Estimates for ideal, clean interfaces

Pnma Ni2Si(100) on Pbca ZnAs(001) by ML-estimated r2SCAN+rVV10 (remark: this method failed a lab check: work of separation) → W_sep 2.08 J/m2
TaMoN(001) with a TbMg(110) overlayer by ML-estimated r2SCAN+rVV10 → W_sep 2.12 J/m2
ZnSnP2(100) with a ZrSi2(010) overlayer by ML-estimated r2SCAN+rVV10 (remark: this method failed a lab check: work of separation) → W_sep 1.95 J/m2
TaTe4(110) with an In(001) overlayer by ML-estimated r2SCAN+rVV10 → W_sep 0.59 J/m2
Nb4N5(001) with a Ru(0001) overlayer by ML-estimated r2SCAN+rVV10 → W_sep 2.91 J/m2
Ba2SnO4(001) with a Nb3Te(100) overlayer by ML-estimated r2SCAN+rVV10 (remark: this method failed a lab check: work of separation) → W_sep 1.37 J/m2
bcc W(100) with an YGe3(010) overlayer by ML-estimated r2SCAN+rVV10 → W_sep 4.34 J/m2
FeF2(001) with a FeSi(100) overlayer by ML-estimated r2SCAN+rVV10 → W_sep 1.83 J/m2
CsH(100) with a Nb3Se4(10-10) overlayer by ML-estimated r2SCAN+rVV10 (remark: this method failed a lab check: work of separation) → W_sep 1.02 J/m2
Pm-3n V3Ge(100) on P-31m BaSb2O6(10-12) by ML-estimated r2SCAN+rVV10 (remark: this method failed a lab check: work of separation) → W_sep 2.53 J/m2
C2/c BiVO4(010) on Cmc21 K2S3(010) by ML-estimated r2SCAN+rVV10 → W_sep 0.63 J/m2
Pm-3m TbHg(111) on Fddd BaAu2P4(001) by ML-estimated r2SCAN+rVV10 (remark: this method failed a lab check: work of separation) → W_sep 2.39 J/m2
Rb2S3(010) with a BaHI(001) overlayer by ML-estimated r2SCAN+rVV10 → W_sep 0.26 J/m2
Sr3SnO(100) with a LaBi(100) overlayer by ML-estimated r2SCAN+rVV10 → W_sep 0.99 J/m2
I-43d Y2C3(100) on P-421m BaTe3(001) by ML-estimated r2SCAN+rVV10 (remark: this method failed a lab check: work of separation) → W_sep 2.33 J/m2
In(101) on a matlockite-type BiOCl(001) substrate by ML-estimated r2SCAN+rVV10 (remark: this method failed a lab check: a work of adhesion's change between two substrates) → W_sep 0.35 J/m2